At the ML-r²SCAN level, Al6C2OTe3 [C2/m, monoclinic] shows an imaginary part of the interband dielectric function at 1 eV of 3.63.
According to ML-r²SCAN, MnSr [Cmcm, orthorhombic] has an imaginary part of the interband dielectric function at 1 eV of 21.6.
At the ML-r²SCAN level, CCoPdSc2 [P4/mmm, tetragonal] shows an imaginary part of the interband dielectric function at 1 eV of 23.9.
According to ML-r²SCAN, Lu2Pt4Zn3 [C2/m, monoclinic] has an imaginary part of the interband dielectric function at 1 eV of 39.3.
At the ML-r²SCAN level, Au5ScSb [P4/mmm] shows an imaginary part of the interband dielectric function at 1 eV of 47.0.
At the ML-r²SCAN level, PtSc2 [Fm-3m, cubic] shows an imaginary part of the interband dielectric function at 1 eV of 19.4.
At the ML-r²SCAN level, ordered Hf0.5Zr0.5V2 [F-43m, cubic] shows an imaginary part of the interband dielectric function at 1 eV of 38.0.
According to ML-r²SCAN, Ag3RuY4 [P4/mmm, tetragonal] has an imaginary part of the interband dielectric function at 1 eV of 20.5.
According to ML-r²SCAN, NiPtTe [Pnma, orthorhombic] has an imaginary part of the interband dielectric function at 1 eV of 41.0.
According to ML-r²SCAN, CuIn8Sc2 [P4/mmm, tetragonal] has an imaginary part of the interband dielectric function at 1 eV of 47.9.
At the ML-r²SCAN level, C2NbTa2 [C2/c, monoclinic] shows an imaginary part of the interband dielectric function at 1 eV of 30.7.
At the ML-r²SCAN level, InIr5Ni6 [P-6, hexagonal] shows an imaginary part of the interband dielectric function at 1 eV of 70.